Estimates, from a fitted model

# ML-estimated melting temperature [K]; ML-estimated bulk modulus K [GPa]; ML-estimated Debye temperature [K]; ML-estimated thermal conductivity [W/(m K)]
Fe2Rb (#74): 861 27.8 180 8.8
SnCd2: 522 45.9 180 37.8
TcTi2KO8: 1241 56 370 2.19
KCl0.39Br0.61: 968 16.7 190 2.99
BaZr2InSe6: 1441 41.8 210 0.63
PtNi5: 1681 201 390 108
Ag3BiTe3: 807 29.6 120 0.274
LiCuCl3: 601 18.9 210 1.18